Machine-learning estimates, not calculations

surrogate HSE predicts that substitutional S on the N site paired with substitutional Sn on the Si site (SN–SnSi) in beta-silicon nitride (space group P6$_3$/m) has a binding energy E$_b$ for neutral pair from neutral constituents (positive = bound) of 0.87 eV. ML-predicted HSE gives substitutional Lu on the Si site paired with a Si-site vacancy (LuSi–VSi) in α-quartz silica (space group P3$_2$21) a binding energy E$_b$ for E$_F$ = E$_v$ + E$_g$/2 (positive = bound) of 3.16 eV. ML-predicted HSE gives Pt on C's site next to interstitial Ni in C (space group Fd-3m) a binding energy E$_b$ for Pt$_\text{C}^{×}$ + Ni$_\text{i}^{•}$ ⇌ (Pt$_\text{C}$–Ni$_\text{i}$)$^{•}$ (positive = bound) of 1.99 eV. ML-predicted HSE gives La on Ti's site next to Sb on Ti's site in rutile TiO2 (space group P42/mnm) a binding energy E$_b$ for La$_\text{Ti}$′ + Sb$_\text{Ti}^{•}$ ⇌ (La$_\text{Ti}$–Sb$_\text{Ti}$)$^{×}$ (positive = bound) of 0.01 eV. ML-predicted HSE predicts that substitutional Fe on the Al site paired with substitutional P on the Al site (FeAl–PAl) in theta-alumina (space group C2/m) has a binding energy E$_b$ for Fe$_\text{Al}$′ + P$_\text{Al}$′′ ⇌ (Fe$_\text{Al}$–P$_\text{Al}$)′′′ (positive = bound) of -0.13 eV. ML-estimated HSE gives substitutional Sn on the Al site paired with Na at an interstitial site (Sn$_\text{Al}$–Na$_\text{i}$) in B3 aluminum arsenide a binding energy E$_b$ for neutral pair from neutral constituents (positive = bound) of 0.11 eV. ML-HSE gives substitutional Sr on the La site paired with C at an interstitial site (Sr$_\text{La}$–C$_\text{i}$) in A-type lanthanum oxide a binding energy E$_b$ for Sr$_\text{La}$′ + C$_\text{i}^{×}$ ⇌ (Sr$_\text{La}$–C$_\text{i}$)′ (positive = bound) of 0.26 eV. ML-predicted HSE gives an O-site vacancy paired with Mn at an interstitial site (V$_\text{O}$–Mn$_\text{i}$) in polar orthorhombic hafnium oxide (space group Pca2$_1$) a binding energy E$_b$ for V$_\text{O}^{•}$ + Mn$_\text{i}^{×}$ ⇌ (V$_\text{O}$–Mn$_\text{i}$)$^{•}$ (positive = bound) of 1.26 eV. ML-HSE predicts that Ga on Al's site next to interstitial Fe in wurtzite AlN (space group P63mc) has a binding energy E$_b$ for Ga$_\text{Al}^{×}$ + Fe$_\text{i}^{•}$ ⇌ (Ga$_\text{Al}$–Fe$_\text{i}$)$^{•}$ (positive = bound) of 0.05 eV. surrogate HSE predicts that substitutional Hf on the Ga site paired with interstitial Ga (Hf$_\text{Ga}$–Ga$_\text{i}$) in hexagonal gallium nitride has a binding energy E$_b$ for Hf$_\text{Ga}^{•}$ + Ga$_\text{i}^{•}$ ⇌ (Hf$_\text{Ga}$–Ga$_\text{i}$)$^{••}$ (positive = bound) of -0.09 eV. ML-predicted HSE gives substitutional Mg on the Ga site paired with Co at an interstitial site (Mg$_\text{Ga}$–Co$_\text{i}$) in β-gallium oxide (space group C2/m) a binding energy E$_b$ for Mg$_\text{Ga}^{×}$ + Co$_\text{i}^{••}$ ⇌ (Mg$_\text{Ga}$–Co$_\text{i}$)$^{••}$ (positive = bound) of 0.64 eV. ML-HSE gives O on Hf's site next to Si on Hf's site in HfSiO4 (space group I41/amd) a binding energy E$_b$ for O$_\text{Hf}^{••}$ + Si$_\text{Hf}^{×}$ ⇌ (O$_\text{Hf}$–Si$_\text{Hf}$)$^{••}$ (positive = bound) of 1.03 eV. estimated HSE predicts that Ge on B's site next to Zn on B's site in cubic BAs (space group F-43m) has a binding energy E$_b$ for Ge$_\text{B}^{•}$ + Zn$_\text{B}$′ ⇌ (Ge$_\text{B}$–Zn$_\text{B}$)$^{×}$ (positive = bound) of 0.35 eV. ML-estimated HSE gives interstitial K next to interstitial Ni in 2H-MoS2 (space group P63/mmc) a binding energy E$_b$ for n-type limit, E$_F$ = E$_c$ (positive = bound) of -0.01 eV. surrogate HSE gives an O-site vacancy paired with F at an interstitial site (V$_\text{O}$–F$_\text{i}$) in bixbyite indium oxide (space group Ia$\bar{3}$) a binding energy E$_b$ for V$_\text{O}^{••}$ + F$_\text{i}$′ ⇌ (V$_\text{O}$–F$_\text{i}$)$^{•}$ (positive = bound) of 1.51 eV. surrogate HSE gives substitutional La on the Ga site paired with C at an interstitial site (La$_\text{Ga}$–C$_\text{i}$) in zinc-blende gallium arsenide a binding energy E$_b$ for neutral pair from neutral constituents (positive = bound) of 0.43 eV.